Sc3GaTe2Se2 in I4/mmm, No. 139 was studied in ML-r2SCAN, where its G equals 35.9 GPa.

Li2FeGaAl2Ge6N12 in Pc, No. 7 was studied in ML-r2SCAN, where its G equals 99 GPa.

Y3Ni2Rh4 in P-1, No. 2 was studied in ML-r2SCAN, where its G equals 53 GPa.

Within ML-r2SCAN, TlTaF6 in R-3 is found to have a G of 6.8 GPa.

La7Nb24VO72 in P1, No. 1 was studied in ML-r2SCAN, where its G equals 58 GPa.

ScZrCo2 in P4/mmm, No. 123 was studied in ML-r2SCAN, where its G equals 72 GPa.

Ba2Au2In3 in C2/m, No. 12 was studied in ML-r2SCAN, where its G equals 17.6 GPa.

MnCr(AsF6)F6 in P1 was studied in ML-r2SCAN+U+rVV10, where its G equals 15.1 GPa.